Task: estimate the ML-r2SCAN+U result for Fe3 O8 Rh1 Sr2 (space group P-1) (remark: without LO-TO splitting).
Answer: highest optical phonon frequency at Γ 695 cm-1

Task: estimate the ML-r2SCAN result for Hf2 N1 Ti1 (space group C222₁).
Answer: G 87 GPa

Q: What does ML-r2SCAN+rVV10 give for Ag6 Ca2 In4 K3 S20 Ta3 (space group Ama2)?
A: The bulk modulus is 28.7 GPa.

Task: estimate the ML-r2SCAN+rVV10 result for monolayer BiOBr on TiTe2.
Answer: work of adhesion W_adh for rigid separation 0.22 J/m^2

Task: estimate the ML-r2SCAN result for Ca1 Ir3 Sc4 (space group I4/mmm).
Answer: plasma frequency ωp 3.16 eV

Q: What does ML-HSE06 give for In1 Ir1 N6 Sr2 (space group C2/m)?
A: The estimated bandgap is 1.20 eV.

Task: estimate the ML-r2SCAN result for B2 Pt6 Sr1 (space group P6/mmm).
Answer: plasma frequency ωp 4.90 eV

Q: What does ML-r2SCAN+rVV10 with HSE06 band edges give for an AuZn(110)/Ge₂Sb₂Te₅(0001) Schottky contact (remark: this method failed a lab check)?
A: The electron Schottky barrier is 0.02 eV.

Task: estimate the ML-r2SCAN result for a (010) slab of Cl1 F1 O2 W1 (space group Cc).
Answer: ionization energy 8.59 eV

Q: What does ML-r2SCAN with hybrid band edges give for the amorphous Y₀.₇Sc₀.₃O₁.₅–4H-SiC interface (remark: a learned potential made the glass; this method failed a lab check)?
A: The electron injection barrier is 0.14 eV.

Task: estimate the ML-r2SCAN result for Al1 B1 Cs6 F24 K6 (space group C222) (remark: without LO-TO splitting).
Answer: highest optical phonon frequency at Γ 848 cm-1

Task: estimate the ML-r2SCAN result for Al2 Co3 W1 (space group P4/mmm).
Answer: room-temperature resistivity 10.1 μΩ·cm